Surrogate-model predictions

HfO<sub>2</sub> (Pca2<sub>1</sub>), (Zr<sub>Hf</sub>–F<sub>i</sub>) defect complex / surrogate HSE (remark: shallow levels aren't counted) / (+1/0) defect level above the top of the valence band 0.68 eV
theta-Al<sub>2</sub>O<sub>3</sub> (C2/m), (Mo<sub>Al</sub>–Li<sub>i</sub>) defect complex / ML-predicted HSE (remark: shallow levels aren't counted) / (+4/+3) defect level above the top of the valence band 0.68 eV